Approximate values from a learned model for real and hypothetical materials (not simulated directly):

## orthorhombic PtNi3TlRbS6 (Imm2)
ML-DFT-r2SCAN results
isotope-pure κ_ph at T = 300 K, averaged over directions (BTE, r2SCAN): 1.1 W m⁻¹ K⁻¹

## Be2Ag4SnGeTe8 (Fmm2), at 300 K
ML-r2SCAN+rVV10 results
κ_lat without phonon-isotope scattering: 1.1 W m⁻¹ K⁻¹

## tetragonal Zn3K2Ge3O4N4 (P-4), temperature: 300
ML-DFT-r2SCAN results
isotope-pure κ_ph at T = 300 K, averaged over directions (BTE, r2SCAN): 6 W m⁻¹ K⁻¹

## tetragonal GaMg2LiSe4 (I-42m), T = 300 K
ML-r2SCAN+rVV10 results
κ_lat without phonon-isotope scattering: 11 W m⁻¹ K⁻¹

## hexagonal SnP3O9 (P-6c2), T = 300 K
ML-DFT-r2SCAN results
κ_lat without phonon-isotope scattering: 1.2 W m⁻¹ K⁻¹

## rhombohedral LaCsSe2 (R-3m)
ML-r2SCAN+rVV10 results
isotope-pure κ_ph at T = 300 K, averaged over directions (BTE, r2SCAN): 2.6 W m⁻¹ K⁻¹

## orthorhombic CoYSrO4 (Aem2), T = 300 K
ML-r2SCAN+U results
κ_lat without phonon-isotope scattering: 8 W m⁻¹ K⁻¹

## orthorhombic Ba3BAsS7 (Pnma), T = 300 K
ML-r2SCAN+rVV10 results
κ_lat without phonon-isotope scattering: 0.6 W m⁻¹ K⁻¹

## Ba2MnV3F16 (Cc), at 300 K
ML-r2SCAN+U results
κ_lat without phonon-isotope scattering: 1.0 W m⁻¹ K⁻¹

## triclinic In2FeTe3Se (P1)
ML-DFT-r2SCAN results
isotope-pure κ_ph at T = 300 K, averaged over directions (BTE, r2SCAN): 3.2 W m⁻¹ K⁻¹

## trigonal MgI2 (magnesium iodide) (P-3m1)
ML-r2SCAN+rVV10 results
isotope-pure κ_ph at T = 300 K, averaged over directions (BTE, r2SCAN): 2.7 W m⁻¹ K⁻¹

## orthorhombic Si3Sb2TeS7 (Pbam), T = 300 K
ML-r2SCAN+rVV10 results
κ_lat without phonon-isotope scattering: 1.7 W m⁻¹ K⁻¹

## monoclinic CaH2P2O7 (calcium dihydrogen diphosphate) (C2/c), T = 300 K
ML-DFT-r2SCAN results
κ_lat without phonon-isotope scattering: 2.8 W m⁻¹ K⁻¹

## monoclinic ThNa2Te3 (C2/m)
ML-DFT-r2SCAN results
isotope-pure κ_ph at T = 300 K, averaged over directions (BTE, r2SCAN): 1.0 W m⁻¹ K⁻¹

## trigonal YTmO2F2 (P3m1), temperature: 300
ML-r2SCAN+D4 results
isotope-pure κ_ph at T = 300 K, averaged over directions (BTE, r2SCAN): 7 W m⁻¹ K⁻¹

## tetragonal Ga12SiSn2S12 (I-4m2)
ML-r2SCAN+rVV10 results
isotope-pure κ_ph at T = 300 K, averaged over directions (BTE, r2SCAN): 7 W m⁻¹ K⁻¹

## scheelite-type samarium(III) arsenate, T = 300 K
ML-DFT-r2SCAN results
κ_lat without phonon-isotope scattering: 9 W m⁻¹ K⁻¹

## CuMn2CrO6 (P1), at 300 K
ML-r2SCAN+U results
κ_lat without phonon-isotope scattering: 12 W m⁻¹ K⁻¹

## HfZr3Ni12O20 (Cc), at 300 K
ML-r2SCAN+U results
κ_lat without phonon-isotope scattering: 7 W m⁻¹ K⁻¹

## tetragonal Sn2ZnCdCu4S8 (P-42m)
ML-DFT-r2SCAN results
isotope-pure κ_ph at T = 300 K, averaged over directions (BTE, r2SCAN): 7 W m⁻¹ K⁻¹

## tetragonal ZrMgAs2 (I-42d), T = 300 K
ML-r2SCAN+rVV10 results
κ_lat without phonon-isotope scattering: 8 W m⁻¹ K⁻¹

## cubic VBi2LiO6 (P-43m), temperature: 300
ML-DFT-r2SCAN results
isotope-pure κ_ph at T = 300 K, averaged over directions (BTE, r2SCAN): 1.3 W m⁻¹ K⁻¹

## monoclinic KZnAl2(AsO4)3·2H2O (C2/c), T = 300 K
ML-r2SCAN+U results
κ_lat without phonon-isotope scattering: 2.2 W m⁻¹ K⁻¹

## orthorhombic Cs2Si2GeAs4Se17 (Cmce), T = 300 K
ML-r2SCAN+rVV10 results
κ_lat without phonon-isotope scattering: 0.4 W m⁻¹ K⁻¹

## monoclinic Cd3Hg2H5Rh5F30 (Cm), T = 300 K
ML-r2SCAN+U results
κ_lat without phonon-isotope scattering: 0.9 W m⁻¹ K⁻¹

## RuOBr3 (P2/m), at 300 K
ML-DFT-r2SCAN results
κ_lat without phonon-isotope scattering: 5 W m⁻¹ K⁻¹

## rhombohedral YLa3Rb4Se8 (R-3m), T = 300 K
ML-r2SCAN+rVV10 results
κ_lat without phonon-isotope scattering: 2.4 W m⁻¹ K⁻¹

## orthorhombic PtGeS (Pca21), temperature: 300
ML-DFT-r2SCAN results
isotope-pure κ_ph at T = 300 K, averaged over directions (BTE, r2SCAN): 24 W m⁻¹ K⁻¹

## rhombohedral Y6Sr7SeF30 (R-3), T = 300 K
ML-DFT-r2SCAN results
κ_lat without phonon-isotope scattering: 1.7 W m⁻¹ K⁻¹

## triclinic AgZn2P2O8 (P-1), temperature: 300
ML-DFT-r2SCAN results
isotope-pure κ_ph at T = 300 K, averaged over directions (BTE, r2SCAN): 5 W m⁻¹ K⁻¹

## orthorhombic BiAu3O8Se2I (Pmmn), T = 300 K
ML-r2SCAN+rVV10 results
κ_lat without phonon-isotope scattering: 1.3 W m⁻¹ K⁻¹

## Al2InGaO6 (Pm), temperature: 300
ML-DFT-r2SCAN results
isotope-pure κ_ph at T = 300 K, averaged over directions (BTE, r2SCAN): 12 W m⁻¹ K⁻¹